1. cubic bismuth germanate (100)/cubic germanium(110) heterojunction: ML-r2SCAN+rVV10 with HSE06 band edges E_v(film) - E_v(substrate) -2.90 eV
2. F-43m ScPdSb(110) on F-43m ZrCoBi(110): ML-r2SCAN+rVV10 with HSE06 band edges E_v(film) - E_v(substrate) 0.87 eV
3. tetragonal cesium azide (110)/rhombohedral Ba₃W₂O₉(112̄3) heterojunction: ML-r2SCAN+rVV10 with HSE06 band edges E_v(film) - E_v(substrate) 1.55 eV
4. R-3m Bi4Te3(10-14) on Ia-3 Lu2O3(110): ML-r2SCAN+rVV10 with HSE06 band edges E_v(film) - E_v(substrate) 2.79 eV